Task: estimate the ML-r²SCAN result for Re$_{3}$Si deposited on HfO$_{2}$ (remark: a learned potential made the glass; this method failed a lab check).
Answer: eWF 4.14 eV

Task: estimate the ML-r²SCAN result for ordered Hf$_{2.5}$Ti$_{7.5}$Ni$_{2}$Ru$_{3}$ (#123).
Answer: predicted bandgap energy 0.00 eV

Q: What does ML-r²SCAN give for the (120) surface of BaCa7Ga4Nb4O24 (P-4)?
A: The specific surface energy is 1.30 J/m2.

Q: What does ML-r²SCAN give for amorphous As36Si20Y44 (remark: a learned potential made the glass)?
A: The ε(0) is 18.2.

Q: What does ML-r²SCAN give for a neutral Cu-site vacancy (V$_{Cu}$) in CaCuO$_{2}$ (#63) (Cu-rich)?
A: The defect formation energy is 1.78 eV.

Q: What does ML-r²SCAN+rVV10 give for RbMgIBr$_{2}$ (#140)?
A: The effective mass of a hole (m*$_{h}$) is 1.75 m_e.

Task: estimate the ML-r²SCAN result for the Fe$_{2}$Pd$_{5}$(0 0 1) surface (#139).
Answer: work function φ 4.71 eV

Task: estimate the ML-r²SCAN+rVV10 result for amorphous Ge38Te54Se8 (remark: a learned potential made the glass).
Answer: volumetric mass density 5.32 g/cm³

Task: estimate the ML-r²SCAN on a learned potential's paths result for V$_{Sc}$ migration in scandium monoselenide (#194) (path: the easiest).
Answer: E$_{m}$ 1.55 eV

Task: estimate the ML model of a dielectric-dependent hybrid with spin–orbit coupling result for the β-Al$_{0.5}$Ga$_{1.5}$O$_{3}$/β-Al$_{0.5}$In$_{0.25}$Ga$_{1.25}$O$_{3}$ heterojunction, ($\bar{2}$01) orientation, at the in-plane lattice constant of β-AlGaO$_{3}$ (remark: this method failed a lab check).
Answer: VBO (β-Al$_{0.5}$Ga$_{1.5}$O$_{3}$ relative to β-Al$_{0.5}$In$_{0.25}$Ga$_{1.25}$O$_{3}$) -0.25 eV

Q: What does ML-r²SCAN+rVV10 give for CaPtAs$_{2}$ (#63)?
A: The ω$_{p}$ is 4.41 eV.

Task: estimate the ML-r²SCAN+rVV10 with HSE06 band edges result for Fm-3m TiN(100) on Pnma TaVO5(100) (remark: this method failed a lab check).
Answer: Φ$_{Bn}$ 0.09 eV

Task: estimate the ML-HSE result for a N-on-Te substitution (N$_{Te}$) in ordered Sn$_{0.5}$Ge$_{0.5}$Te (#160) (remark: further charges may be stable).
Answer: acceptor level (-/0) above E$_{v}$ 0.01 eV

Q: What does ML-HSE give for Dy3Fe4BiO10 (P-4m2) (remark: 4f levels left out)?
A: The predicted bandgap energy is 1.41 eV.

Q: What does ML-r²SCAN give for PdAl2 (Pnma)?
A: The ω$_{p}$ is 5.22 eV.

Task: estimate the ML-HSE result for Ba2SrB6O12 (R-3c).
Answer: optical permittivity ε$_{opt}$ 2.56

Q: What does ML-HSE give for K$_{2}$HfI$_{5}$Cl (#14)?
A: The predicted bandgap energy is 3.08 eV.

Q: What does ML-r²SCAN give for Sc2Ti2Cu3Pd3Au2 (I4/mmm)?
A: The ω$_{p}$ is 3.27 eV.

Task: estimate the ML-r²SCAN result for the Ac$_{7}$P$_{4}$(1 1 1) surface (#12).
Answer: specific surface energy 0.66 J/m2

Task: estimate the ML-r²SCAN result for the interface between MoNi$_{3}$ and BP(110).
Answer: interfacial energy 1.48 J/m2

Q: What does ML-r²SCAN+rVV10 with HSE06 band edges give for Pm-3m Pd3Sn(111) on R-3m B6As(01-12) (remark: this method failed a lab check)?
A: The Φ$_{Bn}$ is 1.71 eV.

Task: estimate the ML-r²SCAN result for the Sc$_{4}$AgAl(1 1 3) surface (#129).
Answer: E$_{ads}$ of NH$_{3}$ (r2SCAN) -1.27 eV

Task: estimate the ML-r²SCAN+rVV10 result for NaW$_{3}$Si$_{6}$ (#123).
Answer: predicted bandgap energy 0.00 eV

Q: What does ML-r²SCAN give for Ca$_{3}$Al$_{15}$ZnAg$_{2}$Pt$_{3}$ (#44)?
A: The shear modulus G is 53 GPa.